# A fitted model's guesses for materials that may not exist

[ML-DFT (r2SCAN)] tetragonal HgPt4Ti4 (I4/mmm), (001) slab: adsorption energy of H2O by r2SCAN = -0.27 eV
[ML-RPBE] Rh2As (Fm-3m), (110) surface: adsorption energy of H by RPBE = -0.33 eV
[an ML model of the study of adsorption in HSE06 (starting from r2SCAN's structures)] orthorhombic CrGe2 (Fddd), (311) slab: adsorption energy of O by HSE06 = -0.21 eV
[ML-RPBE] rhombohedral Ca3Mg5N8 (R-3m), (10-14) slab: adsorption energy of H by RPBE = -0.73 eV
[ML-RPBE] cubic VRu3C4 (Pm-3m), (100) slab: adsorption energy of H by RPBE = -0.24 eV
[ML-RPBE] SrAlZnCo3 (P-31m), (11-21) surface: adsorption energy of S by RPBE = -2.29 eV
[ML-BEEF-vdW, on RPBE's structures] rhombohedral V10Al3N13 (R3m), (11-20) slab: adsorption energy of O by BEEF-vdW = -1.79 eV
[ML-RPBE] hexagonal TiScC2 (P6_3/mmc), (0001) slab: adsorption energy of O by RPBE = -2.50 eV
[ML-DFT (r2SCAN)] orthorhombic Th10Ge6Bi9 (Pnma), (101) slab: adsorption energy of NH2 by r2SCAN = -1.50 eV
[an ML model of the study of adsorption in HSE06 (starting from r2SCAN's structures)] Ce2Pt8P (Amm2), (100) surface: adsorption energy of OH by HSE06 = -0.92 eV
[an ML model of the study of adsorption in HSE06+D4 (starting from r2SCAN's structures)] triclinic Mo12V6Nb (P-1), (010) slab: adsorption energy of H by HSE06+D4 = -1.13 eV
[ML-RPBE] trigonal Ba3Co57V12B (P31m), (0001) slab: adsorption energy of N by RPBE = -0.04 eV